Estimated by a model fitted to DFT

Calculations on a nearest-neighbor pair of the Ga vacancy and In in place of one Ga atom in wurtzite GaN with ML-predicted HSE06 (remark: shallow levels aren't counted) yield a -1/-2 level relative to the VBM of 1.85 eV.